Estimates from a network trained on simulations (not simulated directly):

a-Al₀.₄₁Pb₀.₂₄Si₀.₂₂B₀.₁₃O₁.₄₉ by ML-r²SCAN+rVV10 (remark: a learned potential made the glass) → mass per unit volume 4.30 g cm⁻³
a-Ti₀.₅₆Nb₀.₃₅Bi₀.₀₉O₂.₁₃ by ML-r²SCAN+rVV10 (remark: a learned potential made the glass) → mass per unit volume 4.69 g cm⁻³
Ni₀.₇₉W₀.₁₂B₀.₀₉ metallic glass by ML-DFT (r2SCAN) (remark: a learned potential made the glass) → mass per unit volume 10.71 g cm⁻³
amorphous Zr63Hf31Ba6 oxide by ML-r²SCAN+rVV10 (remark: a learned potential made the glass) → mass per unit volume 6.66 g cm⁻³
a-Hf₀.₈₃Mg₀.₀₉Ti₀.₀₈Ox by ML-r²SCAN+rVV10 (remark: a learned potential made the glass) → mass per unit volume 8.74 g cm⁻³
Ni₀.₄₉Fe₀.₃B₀.₁₁Hf₀.₁ metallic glass by ML-DFT (r2SCAN) (remark: a learned potential made the glass) → mass per unit volume 9.34 g cm⁻³
amorphous Ge34In23Se27Te16 by ML-r²SCAN+rVV10 (remark: a learned potential made the glass) → mass per unit volume 5.52 g cm⁻³
a-Si₀.₄₈B₀.₃₂Mg₀.₂O₁.₆₄ by ML-r²SCAN+rVV10 (remark: a learned potential made the glass) → mass per unit volume 2.29 g cm⁻³